Estimated by a model fitted to DFT

Q: What does ML-estimated r²SCAN+rVV10 give for AuZn(110) [Pm-3m] deposited on rhodium(100) [Fm-3m]?
A: The W_sep is 4.29 J m⁻².